However they are worded, all statements below give machine-learned estimates of the named method's results, not calculations or measurements. Some random noise has been added.

The work of separation (relaxed separated slabs minus the joined interface, per unit area, with the impurity on its preferred side) that surrogate r²SCAN assigns to TiAl (101) bonded to BeAl2O4 (101) with 1.1e15 atoms/cm² of carbon in between (remark: not checked against measurements) is 1.27 J m⁻².
Density functional theory with surrogate HSE puts the binding energy (positive if they attract) (between neutral defects) for Mg on Si's site next to Ta on Si's site in zinc-blende SiGe (F-43m, an ordered alloy) at 1.6 eV.
Using surrogate r²SCAN+rVV10, we find that the relaxed film-substrate work of separation for the interface between Cu3Au (111) and VB (101) containing 1.0e15 fluorine atoms per square centimetre (remark: this method has passed no lab check, and failed one on pairs that react) is 0.7 J m⁻².
For the relaxed interfacial work of separation for the Ag (001)-on-W2C (111) interface carrying 1.1e15 atoms/cm² of carbon (remark: not checked against measurements), the surrogate r²SCAN value is about 1.0 J m⁻².
For a system consisting of a vacancy whose nearest neighbours include two Se and one B in diamond-cubic Ge (Fd-3m), the surrogate HSE total association energy (energy released when the vacancy and all dopants come together, all species neutral) is 4.6 eV.
For Cl on P's site next to interstitial vanadium in zinc-blende GaP (F-43m), surrogate HSE gives the Eb for neutral pair from neutral constituents (energy released on pairing) as 0.75 eV.
In this work, the vacancy-dopant cluster binding energy (amount by which the neutral cluster lies below all its isolated neutral parts) for the dopant-decorated vacancy GeAsV in diamond cubic Si (Fd-3m) at the surrogate HSE level is about 2.4 eV.
